Learned estimates of DFT results (not simulated directly):

ML-r2SCAN+rVV10 with HSE06 band edges run on Ge4Se9 in Pca2_1, H_{i} center, in the growth limit that most favours this defect (remark: further charges may be stable) finished: defect formation energy with E_F halfway between the VBM and CBM = 1.46 eV
ML-r2SCAN with HSE06 band edges run on ScTaO4 (scandium orthotantalate) in P2/c, N_{O} center, in the growth limit that most favours this defect (remark: further charges may be stable) finished: defect formation energy with E_F halfway between the VBM and CBM = 1.66 eV
an ML model of the study of a defect (r2SCAN, against HSE06's band edges) run on MnFeS3 in P2_1/m, Ge_{S} center (remark: further charges may be stable) finished: mid-gap defect formation energy in the most favourable chemical-potential limit = 1.92 eV
ML-r2SCAN with HSE06 band edges run on MgZnO2 in R-3m, Zn_{Mg} center, in the growth limit that most favours this defect (remark: further charges may be stable) finished: defect formation energy with E_F halfway between the VBM and CBM = 0.27 eV
an ML model of the study of a defect (r2SCAN+rVV10, against HSE06's band edges) run on Ba2CdBiP in P21/m, interstitial H (remark: further charges may be stable) finished: mid-gap defect formation energy in the most favourable chemical-potential limit = 0.88 eV
ML-r2SCAN with HSE06 band edges run on RaCa5CrH2O9 in P63/mmc, Sr on Ra's site, in the growth that favours it most (remark: further charges may be stable) finished: defect formation energy with E_F halfway between the VBM and CBM = 0.22 eV
ML-r2SCAN+rVV10 with HSE06 band edges run on Sb4(P2Se6)3 in P2_1/c, H_{i} center, in the growth limit that most favours this defect (remark: further charges may be stable) finished: defect formation energy with E_F halfway between the VBM and CBM = 1.19 eV
ML-r2SCAN+rVV10 with HSE06 band edges run on PNF2 in Cmc2_1, In_{N} center, in the growth limit that most favours this defect (remark: further charges may be stable) finished: defect formation energy with E_F halfway between the VBM and CBM = 4.32 eV